Approximate values from a learned model for known or invented materials (not calculations)

We ran ML-r2SCAN+rVV10 with HSE06 band edges on the Al3Sc(111)–LaOCl(001) interface and found that its n-type barrier height is 1.61 eV.
We ran ML-r2SCAN+rVV10 on BL VF4 (remark: this method failed a lab check) and found that its work of separation is 0.268 J m-2.
We ran ML-r2SCAN+rVV10 on amorphous Si0.79Y0.21O1.756N0.092 (remark: a learned potential made the glass) and found that its volumetric mass density is 2.96 g/cm3.
We ran ML-r2SCAN+rVV10 on a Rh(111) contact to ML SnS and found that its unrelaxed work of adhesion is 2.05 J m-2.
When substitutional C on the P site (C(P)) in CdP2 (space group I4122) is calculated with ML-DD-RSH-CAM (remark: further charges may be stable), the transition level ε(0/1-) measured from the VBM is 0.44 eV.
When Zn0.6875Cd0.3125Se/Zn0.25Mg0.75S0.375Se0.625 on GaAs(001) is calculated with ML-HSE06 with spin–orbit coupling (remark: this method failed a lab check), the valence band lineup (first layer measured from the second layer) is 0.86 eV.
We ran ML-DFT (r2SCAN) on Na4Sc4SbSe10Cl (space group P1) and found that its estimated bandgap is 0.75 eV.
When the (10-10) surface of Ba8AgAsH12F4 (space group P31c) is calculated with ML-DFT (r2SCAN), the valence band maximum below the vacuum level is 3.10 eV.
When the CdCN2(01-12)/NaInS2(10-14) heterojunction, coincidence cell 2 is calculated with ML-r2SCAN+rVV10 with HSE06 band edges, the valence band lineup (film measured from the substrate) is 0.35 eV.
When GaN(000-1) covered by TaNi2Ga is calculated with ML-r2SCAN with HSE06 band edges (remark: this method failed a lab check), the n-type barrier height is 0.97 eV.
When BaMg6Zn2 (space group P2/m) is calculated with ML-vdW-DF-cx, the ΔEf is -0.06 eV atom⁻¹.
We ran ML-DFT (r2SCAN) on Fe11O16(101) surface (space group P-4m2) and found that its surface energy is 1.19 J m-2.